Surrogate-model predictions

ML-estimated HSE06 gives Ca on the In sublattice directly beside an extra Li atom between lattice sites in bixbyite In2O3 a binding energy of the +1 complex of 0.27 eV.
surrogate HSE06 gives one Hf atom in place of a host Si atom as a nearest neighbour of S on the O sublattice in alpha-quartz SiO2 (space group P3221) a fixed-charge binding energy for Hf_Si(0) + S_O(+2) + h⁺ → Hf_Si–S_O(+3) of 2.34 eV.